Estimates from a network trained on simulations for known or invented materials (not simulated directly):

Ibam Ba2ZnAs2(010)/Fm-3m SnTe(100) heterojunction by ML-r2SCAN+rVV10 with HSE06 band edges => ΔE_v (Ba2ZnAs2 relative to SnTe) -0.44 eV